| crystal | symmetry | functional | high-frequency dielectric constant |
|---|---|---|---|
| Gd2TeS2 | C2/m | ML-r2SCAN and r2SCAN+rVV10 | 6.92 |
| orthorhombic BaLa2MgO5 | Immm, no. 71 | ML-r2SCAN | 4.25 |